Task: estimate the ML-r2SCAN result for TiMn$_{15}$Ni$_{16}$ (P$\bar{4}$m2, no. 115).
Answer: resistivity ρ at 300 K 14.6 micro-ohm cm

Q: What does ML-r2SCAN give for Mo5Ge3B (P63/mcm)?
A: The resistivity ρ at 300 K is 68 micro-ohm cm.